ML estimates for possibly hypothetical materials

## ordered Li0.5Cs0.5TlTe (R-3m, rhombohedral)
ML-r²SCAN+rVV10 results
energy separation to the next conduction band: 0.62 eV

## potassium aluminum nitride K4Al2N (I4_1/amd, tetragonal)
ML-DFT (r2SCAN) results
imaginary part of the interband dielectric function at 3 eV: 3.15

## Cu5Mn2O10 (P-1)
ML-hybrid DFT (HSE06) results
index of refraction: 2.31

## La-Co-Pt-Sn compound La2Co3PtSn4 (P-4m2, tetragonal)
ML-DFT (r2SCAN) results
DOS(EF): 0.521 per eV per atom